Estimated by a model fitted to DFT

film of ScSe (100) (Fm$\bar{3}$m) on SnF$_{3}$ (100) (Fm$\bar{3}$m) / ML-predicted r²SCAN+rVV10 (remark: this method failed a lab check: work of separation) / work of separation (WoS) 0.9 J/m²
Fm-3m Pb(110) on P63/mmc BN(0001) / ML-predicted r²SCAN+rVV10 (remark: this method failed a lab check: work of separation) / work of separation (WoS) 0.3 J/m²
film of Sn (100) (I4$_{1}$/amd) on TiAl (101) (P4/mmm) / ML-predicted r²SCAN+rVV10 / work of separation (WoS) 2.19 J/m²
Im-3m Fe(110) on I4/mmm Sr2TiO4(001) / ML-predicted r²SCAN+rVV10 (remark: this method failed a lab check: work of separation) / work of separation (WoS) 0.68 J/m²
film of La$_{2}$Zr$_{2}$O$_{7}$ (110) (Fd$\bar{3}$m) on CaTiO$_{3}$ (001) (Pnma) / ML-predicted r²SCAN+rVV10 / work of separation (WoS) 1 J/m²
film of ZrMo$_{2}$ (110) (Fd$\bar{3}$m) on Sr$_{3}$V$_{2}$O$_{8}$ (01$\bar{1}$2) (R$\bar{3}$m) / ML-predicted r²SCAN+rVV10 (remark: this method failed a lab check: work of separation) / work of separation (WoS) 1.68 J/m²
AlF$_{3}$ (01$\bar{1}$2) (rhombohedral trifluoride structure)/Ru (0001) interface / ML-predicted r²SCAN+rVV10 (remark: this method failed a lab check: a work of adhesion's change between two substrates) / interfacial cleavage energy 0.45 J/m²
ZrSi$_{2}$ (001) (C49 structure)/Cu (001) interface / ML-predicted r²SCAN+rVV10 (remark: this method has passed no lab check, and failed one on pairs that react) / interfacial cleavage energy 2.98 J/m²